Machine-learning estimates, not calculations

compound; space group; case; method; result
zinc-blende CdTe; -; interstitial B atoms with charge -1; ML-r2SCAN; long-range migration barrier 0.75 eV
NiSi2; Fm-3m; substitutional Co on the Si sublattice diffusing with a Si vacancy, fluorite-type; estimated r2SCAN; migration barrier 1.79 eV
AlAs; F-43m; W migration by the vacancy mechanism, zinc-blende, on Al's site, paired with a vacancy of Al, charge 0; ML-predicted r2SCAN; migration barrier 2.22 eV
GaP; F-43m; 0 state of diffusing Pd interstitials, zinc-blende; surrogate HSE06; hopping barrier for long-range diffusion 0.43 eV
α-quartz SiO2; -; Cu_i, q = +2; estimated HSE06; long-range migration barrier 0.14 eV
Si2N2O; Cmc21; Te on interstitial sites [+2], orthorhombic; estimated r2SCAN; migration barrier 0.98 eV
wurtzite BeO; -; mobile interstitial Nb carrying total charge +3; ML-estimated r2SCAN; migration barrier 2.14 eV
hafnon, HfSiO4; -; interstitial As in charge state +1; ML-predicted r2SCAN; migration enthalpy 0.5 eV
bulk 2H-MoS2; -; Pt(i)^+2; ML-predicted HSE06; migration barrier 1.25 eV
Si; Fd-3m; vacancy-mediated Zn diffusion, diamond-cubic, on Si's site, paired with a vacancy of Si, charge 0; surrogate r2SCAN; activation energy for migration 1.28 eV
SiGe; F-43m; migration of interstitial sulfur, ordered zinc-blende, charge -2; ML-predicted r2SCAN; energy barrier for diffusion (excluding formation) 1.28 eV
bixbyite In2O3; -; Co atom at an interstitial site in charge state 0; ML-predicted r2SCAN; migration barrier 0.63 eV
rock-salt MgO; -; Cd atom at an interstitial site carrying total charge 0; estimated r2SCAN; migration barrier 0.83 eV
Al2O3; R-3c; Ge interstitial with charge +2, corundum; estimated r2SCAN; energy barrier for diffusion (excluding formation) 2.46 eV
zinc-blende GaSb; -; interstitial Sc atoms with charge +1; ML-HSE06; migration barrier 1.27 eV
AlN; P63mc; interstitial carbon diffusion, wurtzite, charge +4; estimated r2SCAN; migration barrier 2 eV